crystal & theory & remark & result \\
\hline
zinc-blende ZnTe (110) on a skutterudite IrSb$_{3}$ (110) substrate & ML-r2SCAN+rVV10 & this method failed a lab check & interfacial work of separation 1.1 J m⁻² \\
a-Hf$_{22.9}$Ta$_{6.1}$Zr$_{3.2}$O$_{67.7}$ & ML-r2SCAN+rVV10 & a learned potential made the glass & volumetric mass density 8.8 g/cm3 \\